Calculated results with some random noise added

With approximate HSE06, we obtain for a complex of substitutional La on the Hf sublattice and a Sr_Hf substitution in HfO2 (space group Pca21) (remark: the host may rearrange around La_Hf–Sr_Hf(0)) a binding energy of the 0 complex of 0.25 eV.

Calculations on N occupying one O site as a nearest neighbour of a single Mg atom replacing Si in α-quartz SiO2 with approximate HSE06 (remark: Mg_Si–N_O can rearrange into a lower defect) yield a binding energy (positive if they attract) (Mg_Si(-1) + N_O(0) → Mg_Si–N_O(-1)) of 1.3 eV.

Calculations on the F_N-V_N pair carrying total charge +3 in bulk hexagonal BN with approximate HSE06 (remark: r2SCAN's barrier changed by -0.39 eV from the smaller supercell to the larger, so it may not be converged in the cell's size; The guest and the vacancy have formal charges of one sign, so they may repel, and be kept together only by the definition; At the highest saddle the closed shell isn't the lowest electronic state) yield a long-range migration barrier (in all three dimensions) of 5.01 eV.

With approximate HSE06, we obtain for Bi occupying one Si site and Au at a site normally held by Si side by side in Si-I (remark: at or just beyond a band edge in HSE06) a ε(-1/-2) − E_V of 1.08 eV.